Estimates, from a fitted model

# ML-estimated band gap [electron-volts]; ML-estimated enthalpy of formation from the elements [eV/atom]; ML-estimated average atomic volume [Å³]; ML-estimated Debye temperature θ_D [K]
SnAl2Se4 | 2.2 -0.86 26 216
LiBa0.08Ca0.92AlF6 | 12.2 -3.91 11.8 485
Ga2La0.3B2.7HO8 | 5.8 -2.43 9.3 552
SnH5CI1.05Br1.95N2 | 2.1 -0.36 18.7 153
Fe3KF10 | 3.7 -2.65 13.7 370
La0.25Nd0.75HO | 3.0 -2.40 14.3 374
Sr2As2S5 [Pca21] | 2.3 -1.20 25 253
Li6AsO5Br | 5.5 -2.09 11.8 476
La3EuTiO6F4 | 3.2 -3.94 14.3 364
P2S5 [P212121] | 3.1 -0.25 25 207
BiZnEuO4 | 2.7 -2.24 14.6 303
CuSe4GeMo | 0.9 -0.46 21 225
RbAs2Ag3Se5 | 1.6 -0.34 26 150
Hg2.92Cd0.08AsS4Cl | 2.4 -0.34 24 165
TeBr0.04O1.96 | 3.6 -1.11 15.1 233
ZnHg7S8 | 1.3 -0.33 24 165
YCsS2 | 3.9 -2.17 29 268
B0.98Al0.02As | 1.8 -0.16 13.9 647
NaTaBe4O7 | 5.2 -2.97 9.2 652
In0.6Nd0.4CoO2.985 | 1.2 -1.99 10.6 456
LiNdTi0.75Zr0.25O4 | 3.9 -3.36 12.1 494
Lu0.7Er0.3VO4 | 3.7 -3.14 13.0 409
IrSr2H8S8 | 2.4 -0.73 16.6 247
SnS1.82Se0.18 | 1.9 -0.52 23 231
Al7O5F11 | 10.2 -3.75 9.8 757
HoNa3As2 | 1.1 -0.87 23 285
Ba0.98Sr0.02Gd2Sn3O10 | 4.4 -2.78 13.5 461
AlCrP3 | 0.56 -0.48 15.6 528
Sc4LiAsSe8 | 1.2 -1.51 23 255
Sr0.96Ba0.04HI [P4/nmm] | 4.3 -1.37 27 192
FeBi2S4 | 0.65 -0.42 23 209
Ge0.04Si0.96SbTe3 | 0.58 -0.15 32 177